# Output of a DFT surrogate for real and hypothetical materials

When the LaOF (100) (P4/nmm)/SrGa4O7 (100) (C2/c) interface is calculated with ML-r2SCAN+rVV10, the interface dipole is -2.01 eV.
When the BiOI (001) (P4/nmm)/MgMoN2 (10-14) (P6_3/mmc) interface, fit 2 is calculated with ML-r2SCAN+rVV10, the interface dipole is -0.02 eV.
When the Mo (110) (Im-3m)/TiNiSn (100) (F-43m) interface is calculated with ML-r2SCAN+rVV10, the interface dipole is 0.61 eV.
When the Co (0001) (P6_3/mmc)/RbBr (110) (Fm-3m) interface is calculated with ML-r2SCAN+rVV10, the interface dipole is 2.21 eV.